Machine-learning estimates, not calculations

## tetragonal WSi₂(110)/hexagonal Hf₅Al₃N(0001) stack
ML-predicted r2SCAN+rVV10 results
work per unit area to separate the interface into two free surfaces: 3.84 J m⁻²

## enargite Cu₃AsS₄(010)/trigonal ZrS₂(0001) stack
ML-predicted r2SCAN+rVV10 results
work per unit area to separate the interface into two free surfaces: 0.36 J m⁻²

## hexagonal SrIn₂P₂(101̄0)/SnSe(100) (Pnma) stack
ML-predicted r2SCAN+rVV10 results
work per unit area to separate the interface into two free surfaces: 0.43 J m⁻²

## cubic YB₁₂(100)/MoSi2-type TaNi₂(110) stack
ML-predicted r2SCAN+rVV10 results
work per unit area to separate the interface into two free surfaces: 4.44 J m⁻²

## rhombohedral RbTmO₂(101̄4)/perovskite GdGaO₃(100) stack
ML-predicted r2SCAN+rVV10 results
work per unit area to separate the interface into two free surfaces: 1.42 J m⁻²

## tetragonal Mo₅Ge₃(110)/trigonal SiO₂(101̄1) stack
ML-predicted r2SCAN+rVV10 results
remark: this method failed a lab check: work of separation
work per unit area to separate the interface into two free surfaces: 2.84 J m⁻²

## perovskite Ti₃AlC(111)/fcc Au(110) stack
ML-predicted r2SCAN+rVV10 results
work per unit area to separate the interface into two free surfaces: 3.67 J m⁻²

## tetragonal MoSi₂(101)/delafossite PtCoO₂(011̄2) stack
ML-predicted r2SCAN+rVV10 results
work per unit area to separate the interface into two free surfaces: 2.76 J m⁻²

## monoclinic TaSb₂(001)/cubic Nb₃Al₂C(110) stack
ML-predicted r2SCAN+rVV10 results
work per unit area to separate the interface into two free surfaces: 3.7 J m⁻²

## hexagonal Zr₃Al₃C₅(0001)/monoclinic ScAl₃N₄(010) [wurtzite (11-20)] stack
ML-predicted r2SCAN+rVV10 results
remark: this method failed a lab check: work of separation
work per unit area to separate the interface into two free surfaces: 2.3 J m⁻²

## Y(0001) on B-terminated W₂B(001)
ML-predicted r2SCAN+rVV10 results
remark: this method has passed no lab check, and failed one on pairs that react
reversible work per unit area to separate the interface into two free surfaces: 3.51 J m⁻²

## Cmc21 WP2(010) on Cmcm TaB(010)
ML-predicted r2SCAN+rVV10 results
work per unit area to separate the interface into two free surfaces: 3.91 J m⁻²

## Ti(0001) on AlN(112̄0)
ML-predicted r2SCAN+rVV10 results
remark: this method failed its lab check
reversible work per unit area to separate the interface into two free surfaces: 2.95 J m⁻²

## cubic ZnAl₂O₄(100)/trigonal CaMg₂Sb₂(0001) stack
ML-predicted r2SCAN+rVV10 results
work per unit area to separate the interface into two free surfaces: 1.73 J m⁻²

## tetragonal Sr₄As₂O(001)/scheelite-type ZrGeO₄(001) stack
ML-predicted r2SCAN+rVV10 results
work per unit area to separate the interface into two free surfaces: 0.99 J m⁻²

## cubic Ir(111)/half-Heusler YPtSb(110) stack
ML-predicted r2SCAN+rVV10 results
remark: this method failed a lab check: work of separation
work per unit area to separate the interface into two free surfaces: 3.2 J m⁻²

## cubic Ir(111)/pyrite-type RuTe₂(111) stack
ML-predicted r2SCAN+rVV10 results
remark: this method failed a lab check: work of separation
work per unit area to separate the interface into two free surfaces: 2.54 J m⁻²

## L12 CuAu₃(100)/cubic BaZrO₃(100) stack
ML-predicted r2SCAN+rVV10 results
remark: this method failed a lab check: work of separation
work per unit area to separate the interface into two free surfaces: 1.51 J m⁻²

## orthorhombic CaTiO₃(010)/defect chalcopyrite ZnAl₂Se₄(100) stack
ML-predicted r2SCAN+rVV10 results
work per unit area to separate the interface into two free surfaces: 0.4 J m⁻²

## P63/mmc Ti2InN(0001) on R-3c TeO3(01-12)
ML-predicted r2SCAN+rVV10 results
remark: this method failed a lab check: work of separation
work per unit area to separate the interface into two free surfaces: 10.61 J m⁻²

## rhombohedral AgScO₂(0001)/rhombohedral ScCl₃(0001) stack
ML-predicted r2SCAN+rVV10 results
work per unit area to separate the interface into two free surfaces: 0.48 J m⁻²

## trigonal Co₂AlSi₂(0001)/hexagonal Ru(101̄0) stack
ML-predicted r2SCAN+rVV10 results
work per unit area to separate the interface into two free surfaces: 4.52 J m⁻²

## K(110) on SrF₂(110)
ML-predicted r2SCAN+rVV10 results
remark: this method failed a lab check: a work of adhesion's change between two substrates
reversible work per unit area to separate the interface into two free surfaces: 0.32 J m⁻²

## tetragonal Zr₂Si(101)/cubic CsF(100) stack
ML-predicted r2SCAN+rVV10 results
remark: this method failed a lab check: work of separation
work per unit area to separate the interface into two free surfaces: 0.92 J m⁻²

## cubic ScS(100)/cubic PbTe(100) stack
ML-predicted r2SCAN+rVV10 results
remark: this method failed a lab check: work of separation
work per unit area to separate the interface into two free surfaces: 0.5 J m⁻²

## orthorhombic Si₂N₂O(110)/orthorhombic ZnSiN₂(010) stack
ML-predicted r2SCAN+rVV10 results
work per unit area to separate the interface into two free surfaces: 3.81 J m⁻²

## zinc-blende BeTe(110)/β-YSF(101̄0) stack
ML-predicted r2SCAN+rVV10 results
work per unit area to separate the interface into two free surfaces: 0.73 J m⁻²

## fcc Al(111)/cubic Ba₃SnO(100) stack
ML-predicted r2SCAN+rVV10 results
work per unit area to separate the interface into two free surfaces: 1.31 J m⁻²

## hexagonal Zr(101̄1)/orthorhombic CuSbS₂(001) stack
ML-predicted r2SCAN+rVV10 results
remark: this method failed a lab check: work of separation
work per unit area to separate the interface into two free surfaces: 3.86 J m⁻²

## P63/mmc BaAgP(10-10) on C2/m SrBi2O4(100)
ML-predicted r2SCAN+rVV10 results
work per unit area to separate the interface into two free surfaces: 0.36 J m⁻²

## P-4m2 InGaP2(100) [zincblende (110)] on F-43m GaN(110)
ML-predicted r2SCAN+rVV10 results
work per unit area to separate the interface into two free surfaces: 1.54 J m⁻²

## bcc Cr(110)/β-Mo₂N(001) stack
ML-predicted r2SCAN+rVV10 results
work per unit area to separate the interface into two free surfaces: 3.88 J m⁻²